Task: estimate the ML-HSE06 hybrid DFT result for monoclinic WHfLi2O6 (space group Pc).
Answer: ion-clamped dielectric constant 4.21

Task: estimate the ML-r²SCAN+U and HSE06 result for monoclinic ZnV5P4O16 (space group C2/m).
Answer: ion-clamped dielectric constant 3.31

Task: estimate the ML-r²SCAN+U and HSE06 result for monoclinic Ca6Zr3VB2W3O22 (space group C2/c).
Answer: ion-clamped dielectric constant 4.46

Task: estimate the ML-HSE06, on the structure from r²SCAN result for monoclinic V10K5O27F (space group Pm).
Answer: high-frequency dielectric constant (HSE06) 3.55